In2HfTeO8 (Cmmm), at 300 K by ML-r²SCAN => lattice contribution to thermal conductivity in the isotopically pure limit 18.8 W/m·K
AgMg2InTe4 (Pmn21), temperature: 300 by ML-r2SCAN+rVV10 => κ_L (avg., isotopically pure, 300 K, r2SCAN-BTE) 2.03 W/m·K
Ca2SbGaO5 (Pnma), at 300 K by ML-r2SCAN+U => lattice contribution to thermal conductivity in the isotopically pure limit 3.02 W/m·K
orthorhombic ordered Cs0.5Rb0.5Cl (Pca21), temp. 300 K by ML-r2SCAN+rVV10 => lattice contribution to thermal conductivity in the isotopically pure limit 0.71 W/m·K
rhombohedral Cs4CdSb2 (R-3m), temperature: 300 by ML-r²SCAN => κ_L (avg., isotopically pure, 300 K, r2SCAN-BTE) 0.46 W/m·K
tetragonal Sr3Sn2O7 (I4/mmm), temperature: 300 by ML-r²SCAN => κ_L (avg., isotopically pure, 300 K, r2SCAN-BTE) 3.15 W/m·K
tetragonal CuBe2GaTe4 (I-4) by ML-r2SCAN+rVV10 => κ_L (avg., isotopically pure, 300 K, r2SCAN-BTE) 20.6 W/m·K
NiRh2O4 (Fd-3m), temperature: 300 by ML-r²SCAN => κ_L (avg., isotopically pure, 300 K, r2SCAN-BTE) 49 W/m·K
Li3MnSbO6 (C2), at 300 K by ML-r2SCAN+U => lattice contribution to thermal conductivity in the isotopically pure limit 6.7 W/m·K
rhombohedral S2Se (R-3), temp. 300 K by ML-r2SCAN+rVV10 => lattice contribution to thermal conductivity in the isotopically pure limit 1.36 W/m·K
orthorhombic BaMgScBS5 (Cmc21), temp. 300 K by ML-r2SCAN+rVV10 => lattice contribution to thermal conductivity in the isotopically pure limit 2.06 W/m·K
orthorhombic HfRu2Se6 (Pmn21) by ML-r2SCAN+rVV10 => κ_L (avg., isotopically pure, 300 K, r2SCAN-BTE) 7.6 W/m·K
triclinic Sb4Pa2Te11 (P-1), temp. 300 K by ML-r²SCAN => lattice contribution to thermal conductivity in the isotopically pure limit 0.72 W/m·K
triclinic NaMg3Ti7SiO16 (P1), temp. 300 K by ML-r2SCAN+U => lattice contribution to thermal conductivity in the isotopically pure limit 6.7 W/m·K
AcCuAsH (P3m1), at 300 K by ML-r²SCAN => lattice contribution to thermal conductivity in the isotopically pure limit 5.9 W/m·K
monoclinic FeBiSe (P21/c) by ML-r2SCAN+rVV10 => κ_L (avg., isotopically pure, 300 K, r2SCAN-BTE) 4.4 W/m·K
CsGdSiS4 (P212121), at 300 K by ML-r2SCAN+rVV10 => lattice contribution to thermal conductivity in the isotopically pure limit 0.98 W/m·K
rhombohedral Ac3TmHg4Se8 (R-3m), temp. 300 K by ML-r2SCAN+rVV10 => lattice contribution to thermal conductivity in the isotopically pure limit 0.70 W/m·K
tetragonal La2ZnTi2O8 (P-4m2), temp. 300 K by ML-r²SCAN => lattice contribution to thermal conductivity in the isotopically pure limit 4.4 W/m·K
monoclinic LaSbO4 (P21/c), temperature: 300 by ML-r²SCAN => κ_L (avg., isotopically pure, 300 K, r2SCAN-BTE) 3.3 W/m·K
monoclinic Cu2CdCoSe3S (Cm), temp. 300 K by ML-r2SCAN+rVV10 => lattice contribution to thermal conductivity in the isotopically pure limit 5.1 W/m·K
tetragonal Be4P2S (I-4m2), temp. 300 K by ML-r²SCAN => lattice contribution to thermal conductivity in the isotopically pure limit 23.3 W/m·K
monoclinic CsAcGeS4 (P21/m), temperature: 300 by ML-r2SCAN+rVV10 => κ_L (avg., isotopically pure, 300 K, r2SCAN-BTE) 0.71 W/m·K
cubic Sr6TiO8 (Fm-3m), temp. 300 K by ML-r²SCAN => lattice contribution to thermal conductivity in the isotopically pure limit 3.7 W/m·K